Rough figures, taken from calculations and perturbed at random

formula  space group  case  theory  remark  result
α-quartz SiO2  -  K atom at an interstitial site beside Mg at a Si site  approximate HSE06  -  transition level for 0/-1 relative to the VBM 2.26 eV
4H-SiC  -  germanium in place of one silicon atom next to an extra, interstitial oxygen atom  approximate HSE06  at or just beyond a band edge in HSE06  energy of the +2/+1 transition above the valence band top -0.24 eV
wurtzite AlN  -  one Ge atom in place of a host Al atom directly beside the Ca_Al substitutional defect  approximate HSE06  -  transition level above valence band (+1/0) 0.11 eV
HfZrO4  Pc  one Al atom in place of a host Zr atom in the first coordination shell of one Ti atom in place of a host Hf atom, an ordered alloy  approximate HSE06  the host may rearrange around Al_Zr–Ti_Hf(+1); the host may rearrange around Al_Zr–Ti_Hf(+2)  +2/+1 ionization level above the VBM 0.16 eV
baddeleyite (ZrO2)  -  Cl-on-O substitution paired with one Ca atom in place of a host Zr atom at nearest-neighbour distance  approximate HSE06  the host may rearrange around Ca_Zr–Cl_O(+1)  +1/-1 level relative to the VBM 1.89 eV
alpha-Al2O3  R-3c  nearest-neighbour pair of the Al vacancy and a single O vacancy  approximate HSE06  -  transition level for +1/0 relative to the VBM 1.24 eV
diamond  -  nearest-neighbour pair of Be substituting for C and a single As atom replacing C  approximate HSE06  -  thermodynamic charge transition level (0/-1) from the valence band 2.05 eV
zinc-blende ZnS  -  single Zn vacancy in the first coordination shell of a vacancy on the S sublattice  approximate HSE06  -  0/-2 charge-state transition energy above the VBM 2.09 eV
zinc-blende GaAs  -  nearest-neighbor pair of a Te atom occupying an As site and Ga replacing an As atom  approximate HSE06  -  position of the +1/0 level above the VBM 0.19 eV
β-Ga2O3  -  complex of substitutional C on the O sublattice and Ti at a Ga site  approximate HSE06  C_O–Ti_Ga(+6) has rearranged away from the named sites; C_O–Ti_Ga(+6) may not be converged; the host may rearrange around C_O–Ti_Ga(+5); C_O–Ti_Ga(+5) may not be converged; the host may rearrange around C_O–Ti_Ga(+6)  +6/+5 ionization level above the VBM 0.67 eV
zinc-blende CdTe  -  1NN complex of Ga on the Cd sublattice with a vacancy on the Cd sublattice  approximate HSE06  -  thermodynamic charge transition level (+1/-1) from the valence band 0.41 eV
wurtzite GaN  -  Ga vacancy  approximate HSE06  -  (+1/0) level measured from the valence band maximum 0.6 eV